Estimated by a model fitted to DFT

estimated r2SCAN+rVV10 predicts that lead telluride (100) covered by tantalum oxynitride (111̄) has a work of separation of 0.58 J/m².
estimated r2SCAN+rVV10 predicts that diplatinum silicide (101) covered by LiTl(110) has a work of separation of 2.2 J/m².
estimated r2SCAN+rVV10 gives sodium oxide (110) covered by cadmium diphosphide (100) a work of separation of 1.01 J/m².
estimated r2SCAN+rVV10 gives YPd₃(110) covered by palladium diarsenide (100) a work of separation of 2.59 J/m².